Learned estimates of DFT results for materials that may not exist (not first-principles results):

At the ML-DFT (r2SCAN) level, Na35BeSb7O36 in P-1 shows a mh of 23 m_e. According to ML-r²SCAN+rVV10, K4Rb2BiAs in P-6m2 has a mh of 3.0 m_e. According to ML-DFT (r2SCAN), Sr2Zn2SnN4 in P4122 has a mh of 1.4 m_e. At the ML-DFT (r2SCAN) level, Rb3MgHg2F9 in P-3m1 shows a mh of 2.2 m_e. According to ML-r²SCAN+U, BaVTi2O7 in I4/m has a mh of 12 m_e. At the ML-r²SCAN+rVV10 level, Tl2TcF6 in P21/c shows a mh of 22 m_e. According to ML-r²SCAN+rVV10, Ba3Zr2S7 in Pnma has a mh of 1.7 m_e. At the ML-DFT (r2SCAN) level, KNaMoO4 in Cc shows a mh of 11 m_e. At the ML-r²SCAN+rVV10 level, Li2LaF5 in P-43m shows a mh of 6 m_e. At the ML-r²SCAN+rVV10 level, C19H14GaOAsS in P-1 shows a mh of 9 m_e. According to ML-r²SCAN+rVV10, Ag2AlSbO4 in P2/c has a mh of 0.9 m_e. According to ML-r²SCAN+rVV10, C8H7MnN3O2S2 in P-1 has a mh of 13 m_e. At the ML-r²SCAN+rVV10, averaged at 300 K level, GaPO4 in Cmcm shows an average hole effective mass of 1.7 m_e. At the ML-r²SCAN+rVV10 level, Cs2HfO3 in Cmce shows a mh of 6 m_e. According to ML-DFT (r2SCAN), La2CSe in P63/mmc has a mh of 0.6 m_e. At the ML-DFT (r2SCAN) level, SrMoO4 in P6422 shows a mh of 6 m_e. According to ML-DFT (r2SCAN), Ba6Mg5Cd4Po5O30 in P-42m has a mh of 3.1 m_e. According to ML-DFT (r2SCAN), KMoNbO6 in Ima2 has a mh of 3 m_e. According to ML-r²SCAN+rVV10, Cs4TeCl2 in Cmmm has a mh of 3.2 m_e. At the ML-r²SCAN+rVV10 level, CeSe2S in P21/m shows a mh of 2.1 m_e. According to ML-DFT (r2SCAN), CaMo3Se4 in P-1 has a mh of 1.6 m_e. According to ML-r²SCAN+U, CoNbS4 in P4/n has a mh of 1.5 m_e. According to ML-DFT (r2SCAN), InAl4P5 in Imm2 has a mh of 0.6 m_e. At the ML-DFT (r2SCAN) level, Al2ZnZrO6 in R-3 shows a mh of 1.9 m_e. According to ML-DFT (r2SCAN), Ba4SrPr2Ru2O13 in P21/c has a mh of 8 m_e. According to ML-r²SCAN+U, Co3Ni2Ag4Ge3O12 in P-1 has a mh of 4 m_e. According to ML-r²SCAN+rVV10, Y2TeS2 in R3m has a mh of 0.7 m_e. At the ML-DFT (r2SCAN) level, KSr3LaY6O14 in P-1 shows a mh of 5 m_e. According to ML-r²SCAN+rVV10, C4H8AgNO3S2 in P21/c has a mh of 4 m_e. At the ML-r²SCAN+rVV10 level, Sc3SbTeSe3S2 in Immm shows a mh of 0.4 m_e. At the ML-r²SCAN+rVV10 level, Na2Sn(OH)6·2H2O in P21/c shows a mh of 18 m_e. At the ML-r²SCAN+rVV10 level, RbTlGa2Te3 in Imm2 shows a mh of 0.6 m_e.